Na6LiErIn2O9 (P2_1) / ML-r2SCAN / highest polar longitudinal optical phonon frequency: 633 cm-1